# Machine-learning estimates for known or invented materials (not first-principles results)

At the ML-r²SCAN, of the electrons alone, at long wavelengths level, Na5Sm3Hf2O4F14 (space group C2/m, monoclinic) shows a birefringence of 0.064.
At the ML-r²SCAN+U level, sodium cobalt oxide (NaCoO2) (space group P-1, triclinic) shows a Young's modulus of 214 GPa.
According to ML-r²SCAN shifted to the HSE06 gap, CuZnSnO4 (space group Imma, orthorhombic) has an onset of direct absorption at 1 per μm of 3.38 eV.
According to ML-DFT-r2SCAN, OPt5Si (space group P4/mmm, tetragonal) has an elastic constant (C13) of 173 GPa.
According to ML-DFT-r2SCAN, Pt5Ag2Sn (space group I4/mmm, tetragonal) has a bulk over shear modulus of 3.52.
At the ML-DFT-r2SCAN level, Sc3Ta16B3AsPt (space group F-43m) shows an interband ε2 (0.75 eV) of 55.
According to ML-DFT-r2SCAN, HfTiMnIr (space group P4mm, tetragonal) has a hydrostatic bulk modulus of 218 GPa.
According to ML-r²SCAN+rVV10, PbSnH2F8 (space group C2/m, monoclinic) has an estimated least direct gap with spin-orbit coupling of 5.20 eV.